Machine-learning estimates, not calculations

C (space group Fd-3m), Ti migration by the vacancy mechanism, diamond-cubic, on C's site, paired with a vacancy of C, charge -2
functional: estimated r2SCAN
migration barrier: 8.04 eV